Machine-learning estimates, not calculations

Task: estimate the ML-estimated HSE06 result for substitutional Cl on the P sublattice next to interstitial Ga in zinc-blende GaP.
Answer: fixed-charge binding energy (q = -1) 1.41 eV

Task: estimate the estimated HSE06 result for the nearest-neighbour pair of a single Cd atom replacing W and the Si-on-S substitution in 2H-WS2 (P63/mmc).
Answer: stabilization energy of the pair in Cd_W(-2) + Si_S(-1) → Cd_W–Si_S(-3) -0.3 eV

Task: estimate the ML-estimated HSE06 result for an extra, interstitial potassium atom beside niobium replacing a hafnium atom in monoclinic HfO2.
Answer: binding energy of the pair in charge state +2 -0.06 eV

Q: What does ML-HSE06 give for the first-neighbour pair formed by Ag at a site normally held by C and S at a site normally held by C in 3C-SiC?
A: The Fermi-level-dependent binding energy at the conduction band's bottom is 2.17 eV.